Estimates for ideal, clean interfaces

{"formula": "Ti(10-11) on a NaMgF3(001) substrate", "xc": "surrogate r2SCAN+rVV10", "remark": "this method failed a lab check: work of separation", "interfacial work of separation [J/m2]": 1.14}
{"formula": "ThP(100) on a Zr2Ni(211) substrate", "xc": "surrogate r2SCAN+rVV10", "interfacial work of separation [J/m2]": 2.46}
{"formula": "LaVO4(001) on a ZnCN2(110) substrate", "xc": "surrogate r2SCAN+rVV10", "interfacial work of separation [J/m2]": 0.7}
{"formula": "LaOCl(001) on a SrF2(111) substrate", "xc": "surrogate r2SCAN+rVV10", "interfacial work of separation [J/m2]": 0.28}
{"formula": "Rh(110) on a Sr2NI(10-14) substrate", "xc": "surrogate r2SCAN+rVV10", "remark": "this method failed a lab check: work of separation", "interfacial work of separation [J/m2]": 1.72}
{"formula": "Rb2SnCl6(100) on an AgTcO4(112) substrate", "xc": "surrogate r2SCAN+rVV10", "interfacial work of separation [J/m2]": 0.36}
{"formula": "interface between Ce(111) and WC-terminated W2C(110)", "xc": "surrogate r2SCAN+rVV10", "remark": "this method has passed no lab check, and failed one on pairs that react", "interfacial work of separation [J/m2]": 4.27}
{"formula": "F-43m CdTe(110) on Pnnm InS(100)", "xc": "surrogate r2SCAN+rVV10", "interfacial work of separation [J/m2]": 0.19}